Machine-learning estimates, not calculations

## Cmcm TiSi2(010) on top of P4132 Mo3Al2C(100)
ML-estimated r2SCAN+rVV10 results
interfacial work of separation: 4.28 J m-2

## Fm-3m RbI(100) on top of Pnna GeAsSe(001)
ML-estimated r2SCAN+rVV10 results
interfacial work of separation: 0.23 J m-2

## Pm-3n Mo3Si(110) on Fm-3m BaSe(100)
ML-estimated r2SCAN+rVV10 results
remark: this method failed a lab check: work of separation
interfacial work of separation: 1.38 J m-2

## I4/mmm Y2BiO2(001) on top of Fm-3m PtIn2(111)
ML-estimated r2SCAN+rVV10 results
interfacial work of separation: 2.23 J m-2